Estimated by a model fitted to DFT

## hexagonal GaN, Ba_{Ga}-Hf_{Ga} associate
ML-DFT-HSE06 results
binding energy E_b ((Ba_{Ga}–Hf_{Ga})^• formed from Ba_{Ga}^× + Hf_{Ga}^•, isolated defects minus complex): 0.28 eV

## wurtzite ZnO in P63mc, Al on Zn's site next to N on O's site
ML-predicted DFT-HSE06 results
binding energy E_b (neutral pair from neutral constituents, isolated defects minus complex): 1.99 eV

## BN in #216, Si_{B}-Y_{B} associate
ML-estimated DFT-HSE06 results
binding energy E_b (neutral pair from neutral constituents, isolated defects minus complex): 0.43 eV

## beta-Ga2O3 in #12, N_{O}-P_{O} associate
surrogate DFT-HSE06 results
binding energy E_b ((N_{O}–P_{O})^•• formed from N_{O}^• + P_{O}^•, isolated defects minus complex): 2.39 eV

## 3C-SiC in F-43m, S on C's site next to interstitial Cl
surrogate DFT-HSE06 results
binding energy E_b ((S_{C}–Cl_{i})^••• formed from S_{C}^•• + Cl_{i}^•, isolated defects minus complex): -1.2 eV

## monoclinic ZrO2 in P21/c, Y on Zr's site next to interstitial O
ML-DFT-HSE06 results
binding energy E_b ((Y_{Zr}–O_{i})^•• formed from Y_{Zr}^× + O_{i}^••, isolated defects minus complex): 0.77 eV

## diamond-cubic Ge, Co_{i}-Na_{i} associate
surrogate DFT-HSE06 results
binding energy E_b ((Co_{i}–Na_{i})^•• formed from Co_{i}^• + Na_{i}^•, isolated defects minus complex): -0.17 eV

## α-quartz SiO2 in #154, Fe_{Si}-Ga_{O} associate
ML-DFT-HSE06 results
binding energy E_b (Fermi energy at mid-gap, isolated defects minus complex): 2.33 eV